P-3m1 MgO2H2(0001) on R-3m NaLuS2(10-14) by ML-r2SCAN+rVV10 with HSE06 band edges → valence offset (film less substrate) -1.79 eV
Na2S5(110)/Pb2O3(100) junction by ML-r2SCAN+rVV10 with HSE06 band edges → valence offset (film less substrate) 0.65 eV
Fm-3m HoN(100) on I-42m Ag2BaGeS4(100) by ML-r2SCAN+rVV10 with HSE06 band edges (remark: 4f levels left out) → valence offset (film less substrate) 0.74 eV
Pbca ZnAs(001) on R-3m GeSb2Te4(0001) by ML-r2SCAN+rVV10 with HSE06 band edges → valence offset (film less substrate) 0.07 eV